| Compound | Theory | Remark | Predicted optical band gap E$_{g}$ from the Tauc plot [eV] |
|---|---|---|---|
| amorphous Mg54Si46 oxide | ML-r2SCAN with HSE06's shift | a learned potential made the glass; this method failed a lab check | 5.7 |
| a-(SiO$_{2}$)$_{0.583}$(ZrO$_{2}$)$_{0.375}$(P$_{2}$O$_{5}$)$_{0.042}$ | ML-r2SCAN with HSE06's shift | a learned potential made the glass; this method failed a lab check | 5.8 |
| amorphous Si90B10 oxynitride with 36% N | ML-r2SCAN with HSE06's shift | a learned potential made the glass; this method failed a lab check | 5.3 |
| amorphous As19Sb29Nb32Se20 | ML-r2SCAN with HSE06's shift | a learned potential made the glass; this method failed a lab check | 1.5 |
| a-Si$_{40}$As$_{7}$Te$_{53}$ (at.%) | ML-r2SCAN with HSE06's shift | a learned potential made the glass; this method failed a lab check | 1.2 |
| a-K$_{21}$Ga$_{10}$Te$_{69}$ (at.%) | ML-r2SCAN with HSE06's shift | a learned potential made the glass; this method failed a lab check | 0.9 |
| a-Ge$_{44}$Si$_{29}$Te$_{27}$ (at.%) | ML-r2SCAN with HSE06's shift | a learned potential made the glass; this method failed a lab check | 0.6 |
| a-Si$_{0.57}$Zn$_{0.43}$O$_{1.12}$N$_{0.3}$ | ML-r2SCAN with HSE06's shift | a learned potential made the glass; this method failed a lab check | 4.1 |
| a-Si$_{0.84}$Sr$_{0.16}$O$_{0.63}$N$_{0.8}$ | ML-r2SCAN with HSE06's shift | a learned potential made the glass; this method failed a lab check | 4.9 |
| amorphous As14N15Te40S31 | ML-r2SCAN with HSE06's shift | a learned potential made the glass; this method failed a lab check | 0.9 |
| amorphous Sb4Te72Se24 | ML-r2SCAN with HSE06's shift | a learned potential made the glass; this method failed a lab check | 0.6 |
| amorphous Al41Zr31Ta28 oxide | ML-r2SCAN with HSE06's shift | a learned potential made the glass; this method failed a lab check | 5.0 |